| crystal | functional | remark | mass density ρm [g/cc] |
|---|---|---|---|
| amorphous Al50Sr24Si15P11 oxide | ML-r²SCAN+rVV10 | a learned potential made the glass | 3.20 |
| amorphous Si64W30Hf6 oxide | ML-r²SCAN+rVV10 | a learned potential made the glass | 3.74 |
| Zr-Y amorphous alloy (31 at.% Y, balance Zr) | ML-r2SCAN | a learned potential made the glass | 5.76 |
| amorphous Si81Al11N8 oxide | ML-r²SCAN+rVV10 | a learned potential made the glass | 2.35 |